Calculated results with some random noise added

Formula & Symmetry & Case & Functional & Remark & Result \\
\hline
MgO & Fm-3m & N on the O sublattice adjacent to an extra H atom between lattice sites & approximate HSE06 & - & +1/0 thermodynamic level (from VBM) 1.11 eV \\
tetragonal SrTiO3 & - & complex of a Na atom occupying a Sr site and Nb on the Ti site & approximate HSE06 & sensitive to the host's soft mode; the perfect host can distort, which the reference lacks & stabilization energy of the pair in Na_Sr(-1) + Nb_Ti(+1) → Na_Sr–Nb_Ti(0) -0.18 eV \\
diamond cubic Si & Fd-3m & C replacing a Si atom next to a Cr interstitial & approximate HSE06 & - & pair binding energy for a Fermi level at the valence band's top -0.28 eV \\
wurtzite AlN & - & Be on Al's site next to Ge on Al's site & approximate HSE06 & - & binding energy (positive if they attract) (Be_Al(-1) + Ge_Al(+1) → Be_Al–Ge_Al(0)) 0.21 eV \\
4H-SiC & P63mc & Mg substituting for Si & approximate HSE06 & - & CBM-referenced depth of ε(+1/0) 3.45 eV \\
wurtzite GaN & - & nearest-neighbour pair of F at an interstitial site and Zn substituting for Ga & approximate HSE06 & Zn_Ga–F_i(+1) can rearrange into a lower defect; Zn_Ga–F_i can rearrange into a lower defect; F_i can rearrange into a lower defect & binding energy when E_F lies at the valence band's top 0.68 eV \\
h-BN & P63/mmc & O on N's site next to interstitial H & approximate HSE06 & - & +1/0 level relative to the VBM 0.53 eV \\
monoclinic HfO2 & P21/c & 1NN complex of the N_O substitutional defect with N at a site normally held by O & approximate HSE06 & N_O–N_O(+6) may not be converged & energy lowering upon pairing, N_O(+2) + N_O(+4) → N_O–N_O(+6) 1.92 eV \\
monoclinic ZrO2 & - & nearest-neighbour configuration of substitutional Ta on the Zr site and an interstitial O atom & approximate HSE06 & Ta_Zr–O_i(+1) is lower with its parts further apart & thermodynamic charge transition level (+2/+1) from the valence band 1.43 eV \\
ZnSe & F-43m & interstitial aluminum diffusion, zinc-blende, charge +1 & approximate r2SCAN & - & migration barrier (in all three dimensions) 1.36 eV \\
rhombohedral perovskite LaAlO3 & - & Hf-on-Al substitution adjacent to Mg occupying one Al site & approximate HSE06 & - & binding energy with pair and constituents neutral 4.7 eV \\
θ-Al2O3 & - & Mg on Al moving with a neighbouring V_Al carrying total charge -4 & approximate HSE06 & - & long-range migration barrier (along [0 1 0]) 2.7 eV \\
zinc-blende GaAs & - & As atom occupying a Ga site next to Be replacing a Ga atom & approximate HSE06 & - & depth of the 0/-1 level below the CBM 0.56 eV \\
β-Ga2O3 & - & F on O's site next to a vacancy of Ga & approximate HSE06 & v_Ga can rearrange into a lower defect & binding energy (positive if they attract) (F_O(+1) + v_Ga(-3) → F_O–v_Ga(-2)) 2.41 eV \\
α-quartz SiO2 & - & nearest-neighbour pair of the H interstitial and one Ge atom in place of a host Si atom & approximate HSE06 & - & binding energy for E_F pinned at the conduction band's bottom 0.1 eV \\
HfZrO4 & Pc & Mg occupying one Hf site and Si at a site normally held by Hf on neighbouring sites, an ordered alloy & approximate HSE06 & the host may rearrange around Mg_Hf–Si_Hf(0) & 0/-2 thermodynamic level (from VBM) 1.57 eV \\